Machine-learning estimates, not calculations

The In_Al–V_Al complex in AlN was studied in ML-estimated DFT-HSE06, where its association energy for In_Al^× + V_Al′′ -> (In_Al–V_Al)′′ (isolated defects minus complex) equals 0.16 eV.
Within ML-DFT-HSE06, the N_O–Na_Hf complex in monoclinic HfO2 is found to have an association energy for N_O^•••• + Na_Hf^× -> (N_O–Na_Hf)^•••• (isolated defects minus complex) of 3.35 eV.
Zr migration by the vacancy mechanism in ZnO (P63mc) (wurtzite, on Zn's site, paired with a vacancy of Zn, charge 0) was studied in ML-DFT-r2SCAN, where its migration barrier equals 1.62 eV.
The Si_B–Ti_B complex in cubic BAs was studied in estimated DFT-HSE06, where its association energy for Si_B^• + Ti_B^• -> (Si_B–Ti_B)^•• (isolated defects minus complex) equals -0.34 eV.
Nb on Sn's site next to interstitial Be in rutile SnO2 (P42/mnm) was studied in ML-DFT-HSE06 (remark: shallow levels aren't counted), where its trap level E_t − E_v (3+/+) equals 2.74 eV.
Within ML-estimated DFT-HSE06, the B_Si–Fe_Si complex in hafnon (HfSiO4) is found to have an association energy for B_Si′ + Fe_Si′ -> (B_Si–Fe_Si)′′ (isolated defects minus complex) of -0.11 eV.
Within ML-DFT-HSE06, the Ga_Si–Mg_Zr complex in ZrSiO4 (I41/amd) (remark: shallow levels aren't counted) is found to have a trap level E_t − E_v (+/0) of 0.33 eV.
The Al_Zr–V_Zr complex in m-ZrO2 was studied in surrogate DFT-HSE06, where its association energy for Fermi level at the conduction band minimum (isolated defects minus complex) equals 0.08 eV.
Within surrogate DFT-r2SCAN, W migration by the interstitial mechanism in Y2O3 (Ia-3) (bixbyite, charge +4) is found to have a migration barrier of 2.21 eV.
The Al_Ga–Mg_Ga complex in GaAs was studied in ML-DFT-HSE06, where its association energy for Fermi level at the valence band maximum (isolated defects minus complex) equals -0.01 eV.
The Re_W–Be_i complex in 2H-WS2 (P63/mmc) was studied in estimated DFT-HSE06 (remark: shallow levels aren't counted), where its trap level E_t − E_v (+/0) equals 1.29 eV.
Within surrogate DFT-HSE06, the Cd_Mg–N_O complex in MgO (remark: shallow levels aren't counted) is found to have a trap level E_t − E_v (2+/+) of 0.49 eV.
The Re_Ga–Re_Ga complex in GaSb was studied in ML-DFT-HSE06 (remark: shallow levels aren't counted), where its trap level E_t − E_v (+/0) equals 0.27 eV.
Gold-vacancy-assisted migration of gold-site bismuth in Au was studied in ML-DFT-r2SCAN, where its migration barrier equals 1.09 eV.
Interstitial C next to interstitial Li in 4H-SiC (P63mc) was studied in surrogate DFT-HSE06, where its association energy for Fermi level at the valence band maximum (isolated defects minus complex) equals -0.57 eV.
The Mn_Zn–Li_i complex in InGaZnO4 (P2/m) (ordered arrangement of the alloy atoms) was studied in ML-DFT-HSE06, where its association energy for neutral pair from neutral constituents (isolated defects minus complex) equals 0.01 eV.
Within estimated DFT-HSE06, the Sr_Ga–F_i complex in GaP is found to have an association energy for Sr_Ga^× + F_i^• -> (Sr_Ga–F_i)^• (isolated defects minus complex) of 0.79 eV.
Within ML-DFT-HSE06, Zn on Si's site next to a vacancy of Si in β-Si3N4 (P63/m) is found to have an association energy for Fermi level in the middle of the gap (isolated defects minus complex) of -1.23 eV.
Within ML-predicted DFT-HSE06, the Mn_Zr–P_O complex in HfZrO4 (Pc) (ordered arrangement of the alloy atoms) (remark: shallow levels aren't counted) is found to have a trap level E_t − E_v (2+/+) of 2.71 eV.
Within ML-predicted DFT-r2SCAN, cobalt interstitial migration in bixbyite Sc2O3 (+3 charge state) is found to have a migration barrier of 2.18 eV.
Be on In's site next to Fe on In's site in bixbyite In2O3 (Ia-3) was studied in ML-estimated DFT-HSE06 (remark: shallow levels aren't counted), where its trap level E_t − E_v (+/0) equals 0.92 eV.
The La_Si–C_i complex in Si2N2O (Cmc21) was studied in surrogate DFT-HSE06 (remark: shallow levels aren't counted), where its trap level E_t − E_v (+/0) equals 2.08 eV.
Within estimated DFT-HSE06, Ge migration by the interstitial mechanism in SnO (P4/nmm) (tetragonal, charge +2) is found to have a migration barrier of 0.87 eV.
The As_S–Ni_i complex in 2H-MoS2 was studied in surrogate DFT-HSE06, where its association energy for As_S′ + Ni_i^× -> (As_S–Ni_i)′ (isolated defects minus complex) equals 0.21 eV.